Calculated results with some random noise added

monoclinic HfO2 (space group P21/c), W on Hf's site next to Zr on Hf's site
functional: approximate HSE06
binding energy (positive if they attract) (W_Hf(-1) + Zr_Hf(0) → W_Hf–Zr_Hf(-1)): -0.24 eV